Estimates for ideal, clean interfaces

Crystal	Method	Remark	Result
Ir (111)/rock salt-structured NbN (001)	surrogate r²SCAN+rVV10	this method has passed no lab check, and failed one on pairs that react	work of separation (WoS) 3.8 J/m^2
P63/mmc Hf(0001) on Fddd TiSi2(001)	surrogate r²SCAN+rVV10	-	work of interfacial separation 4 J/m^2
Cmcm ScGe2(010) on Fm-3m LiBr(100)	surrogate r²SCAN+rVV10	this method failed a lab check: work of separation	work of interfacial separation 0.9 J/m^2
LaCuOSe (101) [P4/nmm] on top of BaCu₂S₂ (001) [Pnma]	surrogate r²SCAN+rVV10	-	work of interfacial separation 1.4 J/m^2